Machine-learning estimates, not calculations

{"formula": "I4_1/amd Mo2N (001) on top of P6_3/mmc SrCuAs (10-10)", "xc": "estimated r2SCAN+rVV10", "remark": "this method failed a lab check: work of separation", "interfacial work of separation [J m-2]": 1.69}
{"formula": "P42/mnm CrO2(100) on Cmc21 Ag2GeS3(100)", "xc": "estimated r2SCAN+rVV10", "remark": "this method failed a lab check: work of separation", "interfacial work of separation [J m-2]": 0.56}
{"formula": "P4/nmm InBi (001) on top of P6_3/mmc AlTi4N3 (0001)", "xc": "estimated r2SCAN+rVV10", "interfacial work of separation [J m-2]": 2.66}
{"formula": "Pnma Fe3C (010) on top of Ibam Ti6Ge5 (110)", "xc": "estimated r2SCAN+rVV10", "interfacial work of separation [J m-2]": 4.01}